Estimates for ideal, clean interfaces

{"compound": "LiZn(110)/Ag2O(110)", "method": "ML-r2SCAN+rVV10", "remark": "this method failed a lab check: work of separation", "work of separation per unit area [J/m^2]": 2.83}
{"compound": "NbAs(001)/Hf3Ge(100)", "method": "ML-r2SCAN+rVV10", "work of separation per unit area [J/m^2]": 4.1}
{"compound": "LiPb(10-11)/YF3(101)", "method": "ML-r2SCAN+rVV10", "remark": "this method failed a lab check: work of separation", "work of separation per unit area [J/m^2]": 0.8}
{"compound": "Pt(111)/B-terminated Ta2B(001) interface", "method": "ML-r2SCAN+rVV10", "remark": "this method has passed no lab check, and failed one on pairs that react", "interface separation energy [J/m^2]": 4.8}
{"compound": "Zn(0001)/Ge(111)", "method": "ML-r2SCAN+rVV10", "remark": "this method failed a lab check: work of separation", "work of separation per unit area [J/m^2]": 1.43}
{"compound": "MnAl(001)/LaRh2(100)", "method": "ML-r2SCAN+rVV10", "work of separation per unit area [J/m^2]": 3.69}
{"compound": "Hf2Si(101)/Ti4O5(100)", "method": "ML-r2SCAN+rVV10", "work of separation per unit area [J/m^2]": 3.05}
{"compound": "NiSb(0001)/ZrSiO4(100)", "method": "ML-r2SCAN+rVV10", "remark": "this method failed a lab check: work of separation", "work of separation per unit area [J/m^2]": 1.23}
{"compound": "ZnF2(100)/PbSe(100)", "method": "ML-r2SCAN+rVV10", "work of separation per unit area [J/m^2]": 0.36}
{"compound": "P4/nmm LaSF(001) on Pm-3m RbAu(100)", "method": "ML-r2SCAN+rVV10", "work of separation per unit area [J/m^2]": 0.66}
{"compound": "Fm-3m Au(111) on R-3c AlF3(0001)", "method": "ML-r2SCAN+rVV10", "remark": "this method failed a lab check: work of separation", "work of separation per unit area [J/m^2]": 0.31}
{"compound": "TaSi2(10-11)/RbErS2(0001)", "method": "ML-r2SCAN+rVV10", "remark": "this method failed a lab check: work of separation", "work of separation per unit area [J/m^2]": 0.38}
{"compound": "Os(0001)/LiF(110) interface", "method": "ML-r2SCAN+rVV10", "remark": "this method failed a lab check: a work of adhesion's change between two substrates", "interface separation energy [J/m^2]": 0.7}
{"compound": "Fd-3m ZrMo2(100) on P63/mmc Zn(0001)", "method": "ML-r2SCAN+rVV10", "work of separation per unit area [J/m^2]": 3.25}
{"compound": "P63/mmc V2AlC(0001) on Ibam V6Si5(110)", "method": "ML-r2SCAN+rVV10", "work of separation per unit area [J/m^2]": 5.17}
{"compound": "FeNi3(111)/GaSb(111)A", "method": "ML-r2SCAN+rVV10", "remark": "this method failed a lab check: work of separation", "work of separation per unit area [J/m^2]": 2.29}